# Estimates from a network trained on simulations for materials that may not exist (not first-principles results)

ML-r²SCAN gives HgBeSe2 in I-42d a hole mass of 0.7 m_e.
ML-r²SCAN gives a film of Pt3Ga on ZnO(000-1) an interface energy of 1.1 J/m².
ML-r²SCAN+rVV10 predicts that B and Ni on each other's sites in BaNiB in P213 (charge: 0) has an energy to exchange two nearby atoms of 2.0 eV.
ML-r²SCAN predicts that amorphous N93Nb7 oxide (remark: a learned potential made the glass) has a static dielectric constant of 8.
ML-HSE06 + SOC predicts that an InGaSb (In content 37.5%)/Al0.625Ga0.375P0.0625Sb0.9375 heterostructure on GaSb(110) (remark: this method failed a lab check) has a hole barrier from the first layer into the second of 0.5 eV.
ML-r²SCAN+rVV10 with HSE06 band edges predicts that Pt(111) in contact with orthorhombic perovskite-type CaTiO3(001) has an electron barrier of 0.8 eV.
ML-r²SCAN predicts that BaRu on amorphous ZrO2 with 7 O/nm² between them (remark: a learned potential made the glass; this method failed a lab check) has an effective work function of 3.6 eV.
ML-r²SCAN gives the (010) surface plane of Gd2Ge2O7 (gadolinium pyrogermanate) in Cm an ionization energy of 5.7 eV.
ML-r²SCAN+rVV10 predicts that Ni(111) in contact with fluorite-type NiSi2(110) (remark: this method failed a lab check) has a work of separation of 4.0 J/m².
ML-r²SCAN predicts that NiV(BO3)2 in R-3 has an estimated band gap of 0.6 eV.
ML-r²SCAN+rVV10 gives CsAuPSeS2 in C2/c a formation energy of -0.6 eV/atom.
ML-HSEsol gives Rb2Cd2Po2S in C2/m an estimated band gap of 1.6 eV.
ML-r²SCAN+rVV10 predicts that RuAl(110) in contact with cubic perovskite-type SrMoO3(110) (remark: this method failed a lab check) has a work of separation of 2.2 J/m².
ML-HSE06 predicts that LaNb3O9 in P21/m has a formation energy of -3.0 eV/atom.
ML-r²SCAN predicts that a film of TaNi2 on 4H-SiC(0001) has an interface energy of 1.6 J/m².
an ML model of a learned potential predicts that amorphous Si38Al27Sr26Ta9 oxynitride with 34% N has a density of 3.9 g/cm³.